| Crystal | Symmetry | System | Theory | Result |
|---|---|---|---|---|
| (110) tetragonal MoAl2O6 surface | P42/mnm | - | ML-RPBE | RPBE adsorption energy of OH 1.2 eV |
| MgTb2Se4 | P2/m | (013) surface | ML-RPBE | C adsorption energy (RPBE) 4.4 eV |
| (102) monoclinic NbGaO3 surface | P21/c | - | ML-r²SCAN | r2SCAN Ead(CH3) 0.5 eV |
| (111) cubic TlHo3C surface | Pm-3m | - | ML-BEEF-vdW, on RPBE's structures | O adsorption energy (BEEF-vdW) -3.2 eV |
| NiSe | R-3m | (0001) surface | ML-r²SCAN | ΔE_H* (r2SCAN) 0.3 eV |
| (001) triclinic Au8Pt2Ir6IBr2 surface | P-1 | - | an ML model of the study of adsorption in HSE06 (starting from r2SCAN's structures) | adsorption energy E_ads of H at the HSE06 level -0.2 eV |
| (001) monoclinic Co6IrGe3 surface | P21/m | - | ML-r²SCAN | ΔE_Cl* (r2SCAN) -1.2 eV |
| MgGa6Al5 | C2/m | (10-1) surface | an ML model of the study of adsorption in HSE06 (starting from r2SCAN's structures) | adsorption energy E_ads of S at the HSE06 level -1.3 eV |
| (102) tetragonal Ir2MoAg3Fe4V2 surface | I4/mcm | - | ML-RPBE | H adsorption energy (RPBE) -0.6 eV |
| (0001) hexagonal NiTi2C surface | P63/mmc | - | ML-RPBE | H adsorption energy (RPBE) -1.1 eV |
| (100) orthorhombic VTi4B2S2 surface | Cmce | - | an ML model of the study of adsorption in HSE06+D4 (starting from r2SCAN's structures) | HSE06-D4 adsorption energy of CO -2.7 eV |
| (151) orthorhombic Bi2Pd2La surface | Cmcm | - | an ML model of the study of adsorption in HSE06+D4 (starting from r2SCAN's structures) | ΔE_ads of S (HSE06-D4) -1.6 eV |
| (10-14) rhombohedral HfThS2 surface | R-3m | - | an ML model of the study of adsorption in HSE06 (starting from r2SCAN's structures) | adsorption energy E_ads of H at the HSE06 level -0.5 eV |
| (10-10) hexagonal TiN surface | P63/mmc | - | ML-RPBE | O adsorption energy (RPBE) -1.8 eV |
| (331) cubic Pd3Te4 surface | Fd-3m | - | ML-BEEF-vdW, on RPBE's structures | H adsorption energy (BEEF-vdW) 0.3 eV |
| (010) orthorhombic Zn2PbSiN4 surface | Pmn21 | - | an ML model of the study of adsorption in HSE06+D4 (starting from r2SCAN's structures) | HSE06-D4 adsorption energy of CO -0.9 eV |